Rough figures, taken from calculations and perturbed at random

Task: estimate the approximate HSE06 hybrid DFT result for a germanium-for-aluminum substitution neighboring a titanium-for-aluminum substitution (Ge_Al–Ti_Al) in corundum (alumina).
Answer: (+2/+1) CTL above the VBM 3.73 eV